monolayer α-In2Se3 (tetrahedral In down) on Os(0001) by ML-r2SCAN+rVV10 → ideal work of separation (unrelaxed) 2.60 J m⁻²
monolayer GeS on RuO2(110) by ML-r2SCAN+rVV10 → ideal work of separation (unrelaxed) 2.06 J m⁻²
single-layer HfS2 on a NbSe2 electrode by ML-r2SCAN+rVV10 → ideal work of separation (unrelaxed) 0.26 J m⁻²
single-layer arsenene on a Cd(0001) electrode by ML-r2SCAN+rVV10 → ideal work of separation (unrelaxed) 0.44 J m⁻²
single-layer MoSSe (Se side down) on a Mo(111) electrode by ML-r2SCAN+rVV10 → ideal work of separation (unrelaxed) 1.58 J m⁻²
single-layer WSi2N4 on a Cu(100) electrode by ML-r2SCAN+rVV10 → ideal work of separation (unrelaxed) 0.48 J m⁻²
single-layer WSe2 on an In(001) electrode by ML-r2SCAN+rVV10 → ideal work of separation (unrelaxed) 0.37 J m⁻²
single-layer MoSe2 on a NiTe2 electrode by ML-r2SCAN+rVV10 → ideal work of separation (unrelaxed) 0.30 J m⁻²
single-layer PtSe2 on a Tl(10-10) electrode by ML-r2SCAN+rVV10 → ideal work of separation (unrelaxed) 0.53 J m⁻²
monolayer BiOBr on Ni(100) by ML-r2SCAN+rVV10 → ideal work of separation (unrelaxed) 0.70 J m⁻²
single-layer ZrS3 on a Pd(100) electrode by ML-r2SCAN+rVV10 → ideal work of separation (unrelaxed) 2.33 J m⁻²
monolayer Bi2Se3 on TaS2 by ML-r2SCAN+rVV10 → ideal work of separation (unrelaxed) 0.27 J m⁻²
single-layer MoSi2N4 on an AuIn2(111) electrode by ML-r2SCAN+rVV10 → ideal work of separation (unrelaxed) 0.29 J m⁻²
single-layer ZrNCl on a ZrTe2 electrode by ML-r2SCAN+rVV10 → ideal work of separation (unrelaxed) 0.21 J m⁻²
single-layer WSSe (S side down) on a TiC(100) electrode by ML-r2SCAN+rVV10 → ideal work of separation (unrelaxed) 0.43 J m⁻²
single-layer arsenene on an Au(110) electrode by ML-r2SCAN+rVV10 → ideal work of separation (unrelaxed) 1.00 J m⁻²